Q: What does ML-r2SCAN meta-GGA give for Si and Ba on each other's sites in Ba3Si2O7 (Cmcm) (charge: 0)?
A: The energy to exchange two nearby atoms is 6.81 eV.

Q: What does ML-r²SCAN+rVV10 give for Ag and U on each other's sites in Ag3US4 (P2/c) (charge: 0)?
A: The energy to exchange two nearby atoms is 1.29 eV.

Q: What does ML-r2SCAN meta-GGA give for Ba and Ho on each other's sites in Ba₃Cl₂Ho₂O₅ (I4/mmm) (charge: 0)?
A: The energy to exchange two nearby atoms is 3.12 eV.

Q: What does ML-r2SCAN meta-GGA give for Hf and Sn on each other's sites in HfPd₂Sn (Fm3̄m) (charge: 0)?
A: The energy to exchange two nearby atoms is 1.68 eV.

Q: What does ML-r2SCAN meta-GGA give for Cu and Bi on each other's sites in Bi₂CuHo (P4/nmm) (charge: 0)?
A: The energy to exchange two nearby atoms is 2.45 eV.

Task: estimate the ML-r²SCAN+rVV10 result for Bi and Sc on each other's sites in Bi₃S₆Sc (R3̄) (charge: 0).
Answer: energy to exchange two nearby atoms 0.42 eV

Task: estimate the ML-r²SCAN+rVV10 result for Pb and S on each other's sites in Nb₆PbS₂Te₄ (P1) (charge: 0).
Answer: energy to exchange two nearby atoms 2.49 eV

Q: What does ML-r2SCAN meta-GGA give for Ho and Y on each other's sites in YHo3S6 (P21/m) (charge: 0)?
A: The energy to exchange two nearby atoms is 0.20 eV.